Estimates from a network trained on simulations for materials that may not exist (not calculations):

When trigonal TlHgTiF6 (space group #149) is calculated with ML-r2SCAN meta-GGA, the distance to the next conduction band is 0.59 eV.
We ran ML-r2SCAN+rVV10 on Sr12Te6SeS3O2 (space group P1) and found that its distance to the next conduction band is 0.15 eV.
When KAgSeF6 (space group P312) is calculated with ML-r2SCAN meta-GGA, the distance to the next conduction band is 0.83 eV.
We ran ML-r2SCAN+rVV10 on monoclinic RbAuBr2Cl (space group #12) and found that its distance to the next conduction band is 3.11 eV.
When orthorhombic ScBe2B4O8(BO3) (space group #33) is calculated with ML-r2SCAN meta-GGA, the distance to the next conduction band is 0.02 eV.
When monoclinic K4Rb6La10Si5S30 (space group #12) is calculated with ML-r2SCAN+rVV10, the distance to the next conduction band is 0.07 eV.
We ran ML-r2SCAN+rVV10 on monoclinic CsGeBrF2 (space group #8) and found that its distance to the next conduction band is 0.45 eV.
We ran ML-r2SCAN meta-GGA on orthorhombic Ga2PdO4 (space group #64) and found that its distance to the next conduction band is 0.25 eV.